All values below are estimates from a machine-learned model of what the named method would give, not calculations or measurements. Some random noise has been added.

What does ML-estimated HSE06 give for the neutral-state binding energy of a single Ag interstitial next to a single As atom replacing Ge in germanium? about 0.50 eV.
In ML-estimated HSE06, the neutral complex binding energy associated with the nearest-neighbour pair of H occupying one O site and one Nb atom in an interstitial position in zircon, ZrSiO4 is about 1.9 eV.
[ML-estimated HSE06] The binding energy (cost of moving the two defects far apart, all species neutral) for the Cr adatom next to one Ta atom adsorbed on the sheet in monolayer WS2 is 3.07 eV.
The entry for a single Si atom replacing F directly beside Bi on the Ca sublattice in fluorite CaF2 records the ML-estimated HSE06 neutral complex binding energy as 2.6 eV.
For reference, the ML-estimated r2SCAN relaxed interfacial work of separation for the Co(0001)-on-B-type pentoxide-type Ta2O5(100) interface carrying 7.5e14 atoms/cm² of S (remark: not checked against measurements) is about 0.1 J/m2.
Turning to one Cu atom in an interstitial position bound to a complex of one vacancy and one Zn on adjoining lattice sites in germanium, the ML-estimated HSE06 interstitial detachment energy (cost of moving the added interstitial far from the cluster, all species neutral) amounts to 3.0 eV.
The ML-estimated HSE06 result for the pair binding strength (energy by which the neutral pair lies below its separate neutral constituents) of Ge with a single Ca atom replacing Ge sitting right next to an extra Pd atom between lattice sites is 2.0 eV.
For the best-site segregation energy for the Au interstitial in the interfacial region of NbPt2/Si(111) (remark: an idealized interface), the ML-estimated r2SCAN value is -2.2 eV.
The ML-estimated HSE06 functional places the attachment energy (one extra neutral interstitial joining a neutral cluster, positive if bound) for Ag at an interstitial site bound to the Sb4V complex in Ge (Fd-3m) at about 2.05 eV.
The short answer is that the ML-estimated HSE06 pair binding strength (energy by which the neutral pair lies below its separate neutral constituents) for substitutional F on the Te site paired with As occupying one Te site at nearest-neighbour distance in zinc-blende CdTe is 1.23 eV.
